These calculated values have been blurred a little, so none is exact.

Turning to the Al impurity occupying Si site 1 in the amorphous Ti0.50Si0.50 contact film on Si (sample 6, neighbouring atoms: 2 Ti and 4 Si), the approximate r²SCAN (VASP, unrelaxed, k points: 4) segregation energy E_seg from the bulk amounts to -1.2 eV.
Approximate HSE06 | substitutional Al on Ge or Si sites at the Si0.75Ge0.25/Si(110) interface (1.19 × 10¹⁴ atoms per square centimeter) (remark: the alloy is an ordered stand-in) | energy at the Si site in the second atomic layer of Si0.75Ge0.25 relative to the main interface site | 0.02 eV
The (0/−1) defect level above the top of the valence band that approximate HSE06 assigns to a complex of C incorporated on the N sublattice and O incorporated on the N sublattice in h-boron nitride (P63/mmc) (remark: at or just beyond a band edge in HSE06) is about 6.08 eV.
Approximate HSE06 predicts the (+1/0) defect level above the top of the valence band for a complex of Be incorporated on the Al sublattice and Zn incorporated on the Al sublattice in aluminium nitride (AlN) to be about -0.10 eV.
For Na on Mg's site next to a vacancy of O in MgO (Fm-3m), the binding energy E_b (Na_{Mg}′ + V_{O}^{••} -> (Na_{Mg}-V_{O})^{•}, positive means attraction) at the approximate PBE0 level of theory is about 0.82 eV.
